Estimates for ideal, clean interfaces

Fm-3m Au(110) on P4/nmm BaHI(001)
functional: ML-r2SCAN+rVV10
remark: this method failed a lab check: work of separation
interfacial work of separation: 0.52 J/m^2